compound; symmetry; system; functional; remark; result
AlPdO4; I41md; -; ML-HSE06; -; predicted VBM–CBM gap 0.00 eV
LaLu3Ti4O14; R32; missing oxygen atom; ML-DD-RSH-CAM; further charges may be stable; ε(+1/0) − Ev 4.66 eV
SrAlCrO4 (110) surface; Imma; from the bulk band edges; ML-r²SCAN+U; -; ionization potential (IP) 4.27 eV
BaSr4Au2O8; I4/mmm; vanadium atom occupying a strontium lattice site, under the most favorable growth conditions for the defect; ML-r²SCAN with HSE06 band edges; further charges may be stable; defect formation energy at mid-gap 5.69 eV